Estimated by a model fitted to DFT

Task: estimate the ML-estimated HSE06 result for the Ti_Si–V_Si complex [+2] in 4H-SiC.
Answer: migration enthalpy 5.77 eV

Task: estimate the ML-estimated r2SCAN result for the Te_O–V_O complex [+2] in Al2O3 (R-3c) (corundum).
Answer: activation energy for migration 3.1 eV

Task: estimate the surrogate r2SCAN result for the interstitial I atom [+3] in polar orthorhombic HfO2.
Answer: migration energy 1.79 eV

Task: estimate the surrogate r2SCAN result for the Co interstitial [+3] in Y2O3 (Ia-3) (bixbyite).
Answer: diffusion barrier 1.59 eV